Within ML-r²SCAN+rVV10, amorphous In70Fe30 oxide (remark: a learned potential made the glass) is found to have an energy of formation ΔE_f of -1.85 eV per atom. a-Zr–Te (51 at.% Zr and 49 at.% Te) was studied in ML-r²SCAN+rVV10 (remark: a learned potential made the glass), where its energy of formation ΔE_f equals -0.76 eV per atom. amorphous Al55Hf36Ta9 oxide was studied in ML-r²SCAN+rVV10 (remark: a learned potential made the glass), where its energy of formation ΔE_f equals -3.40 eV per atom. a-Ga–As–Se (16 at.% Ga, 38 at.% As and 46 at.% Se) was studied in ML-r²SCAN+rVV10 (remark: a learned potential made the glass), where its energy of formation ΔE_f equals -0.21 eV per atom.